Machine-learning estimates, not calculations

SiC (P63mc), Bi migration by the vacancy mechanism, 4H, on C's site, paired with a vacancy of C, charge 0; estimated r2SCAN; migration barrier 5.72 eV
CdTe, mobile interstitial C [0], zinc-blende; estimated HSE06; migration energy 0.84 eV
ZrO2 (P42/nmc), migration of interstitial Mn, tetragonal, charge 0; ML-estimated r2SCAN; migration enthalpy 1.63 eV